Estimates from a network trained on simulations for known or invented materials (not calculations)

hafnium trialuminide [Pm-3m], (2 2 1) face | ML-r2SCAN | work function Φ: 4.19 eV
Ga2CS [I-42d] | ML-r2SCAN (remark: without LO-TO splitting) | highest-frequency Γ mode without LO–TO splitting: 663 1/cm
LiYbTi2Si4P2O19 [P-1] | ML-r2SCAN | effective mass of holes: 13.2 mₑ
Sc5Sn3/β-Ga2O3(100) Schottky junction | ML-r²SCAN with HSE06 band edges (remark: this method failed a lab check) | n-SBH: 0.05 eV
GaN covered by a-Y0.9Lu0.1O1.5 | ML-r²SCAN with hybrid band edges (remark: a learned potential made the glass; this method failed a lab check) | CBO (barrier for electrons): 1.32 eV
La2Sn2O7(100) (Fd-3m) deposited on BaSiN2(010) (Cmce) | ML-r²SCAN+rVV10 (remark: this method failed a lab check) | work of interfacial separation: 1.42 J/m2
YPd3 on Si(110), with segregated Hf | ML-r²SCAN with HSE06 band edges (remark: this method failed a lab check) | n-SBH: 0.53 eV
Mg(0001) deposited on AlN(10−10) | ML-r²SCAN+rVV10 with HSE06 band edges | n-SBH: 2.61 eV
Mg9MnCr12InPd10 [P4/mmm], (0 0 1) face | ML-r2SCAN | surface formation energy: 1.23 J/m2
glassy Si18.4In7.7Ta7.3O66.6 | ML-HSE06 (remark: a learned potential made the glass) | estimated E_gap (incl. tail states): 4.94 eV
K2SeBr4 [I4/mmm] | ML-HSEsol | static dielectric constant: 8.7
Rb2VAg3S8 [Pbcm] | ML-HSE06 | estimated energy band gap: 1.84 eV